## hexagonal MoS2(0001)/SrS(100) junction
ML-r2SCAN+rVV10 results
interface dipole: 0.4 eV

## ScTi2O5 (Cc)
ML-r2SCAN+U results
Young's modulus: 212 GPa

## ScZnRhCu (F-43m)
ML-r2SCAN results
reflectance (550 nm): 43 %

## BaCaAg6Au2 (P-3m1)
ML-r2SCAN results
absorption of a small sphere in water (400 to 700 nm): 36 μm²/μm³

## amorphous TaCoSiB (atomic ratio Ta:Co:Si:B = 36:29:21:14)
ML-r2SCAN results
remark: a learned potential made the glass
mean coordination: 12

## Zr3Ag2In2 (C2/m)
ML-r2SCAN results
interband ε2 (1 eV): 35

## Li2Lu2B2TeO10 (P21/c)
ML-r2SCAN shifted to the HSE06 gap results
birefringence at long wavelengths: 0.03

## TmSc7TeS7 (P4/mmm)
ML-r2SCAN+rVV10 results
density: 4.6 g/cm³

## Sn3Cr4Ge2 (P-62m)
ML-r2SCAN results
volume: 19 Å³/atom

## Li8BiSb3Rh4N4 (P-3m1)
ML-r2SCAN+rVV10 results
interband ε2 (1 eV): 19

## Ti4AlGa3 (I213)
ML-r2SCAN results
interband ε2 (5 eV): 12

## BaNi3O8 (P-1)
ML-r2SCAN+U results
mean phonon frequency: 398 cm-1